A fitted model's guesses for known or invented materials (not first-principles results)

According to ML-DFT-HSE06, C on As's site in Sr4SbAsO (I4mm) (remark: further charges may be stable) has an E(-/0) - E_VBM of 0.96 eV.
According to ML-DFT-HSE06, CaLa₂MgN₂O₂ (R3m) has an ε∞ of 5.20.
At the ML-DFT-r2SCAN level, La₃IrC₄ (lanthanum iridium carbide) (C2/m) shows a bulk modulus of 100 GPa.
According to ML-DFT-r2SCAN, intermetallic Ti₄RuZn₃ (P4/mmm) has an unscreened plasma frequency of 1.96 eV.
At the ML-r²SCAN+rVV10 level, Sn₁₃H₂₂O (P2₁) shows a mh of 1.51 m₀.
At the ML-r²SCAN+rVV10 level, the (0001) surface plane of NiHf₃S₆ (nickel hafnium sulfide) (R-3) shows an electron work function of 4.84 eV.
At the ML-DFT-r2SCAN level, the point defect Vac_Bi⁰ in SrBiO₃ (strontium bismuth oxide) (R-3c) (Bi-rich) shows a ΔEf of 3.00 eV.
According to ML-r²SCAN+rVV10 with HSE06 band edges, P-43m Cu3VS4(110) on I-42m Cu2HgSiTe4(110), fit 3 has a band offset VBM(Cu₃VS₄) − VBM(Cu₂HgSiTe₄) of -0.46 eV.
According to ML-r²SCAN+rVV10 with HSE06 band edges, 1L-GaS on a ZrN(100) electrode (remark: this method failed a lab check) has an electron Schottky barrier of 0.43 eV.
At the ML model of a learned potential level, amorphous Au73Al24Si3 oxide shows a density ρ of 4.55 g/cm^3.
At the ML-DFT-r2SCAN level, Sb₂OTe₂ (C2/m) shows an average electron effective mass of 0.255 m₀.
According to ML-r²SCAN with HSE06 band edges, the Ca₂N/InGaAs₂(110) metal-semiconductor junction (remark: this method failed a lab check) has an electron Schottky barrier of -0.18 eV.
According to ML-DFT-r2SCAN, GaGeSbO₆ (C2/m) (300 K) has a monoisotopic lattice thermal conductivity of 22.5 W/mK.
At the ML-HSE06+SOC level, the junction between GaSb₀.₆₂₅As₀.₃₇₅ and Ga₀.₁₂₅In₀.₈₇₅P grown on InAs(110) (remark: this method failed a lab check) shows a band offset CBM(In₀.₈₇₅Ga₀.₁₂₅P) − CBM(GaAs₀.₃₇₅Sb₀.₆₂₅) of -0.17 eV.
According to ML-r²SCAN+rVV10, a CuPd(110)/rock salt-structured ScN(001) stack (remark: this method failed a lab check) has an interfacial work of separation of 1.93 J/m2.
At the ML-DFT-r2SCAN level, the TaNi₂/Si(110) metal-semiconductor junction, with segregated P shows an interfacial energy σ of 0.08 J/m2.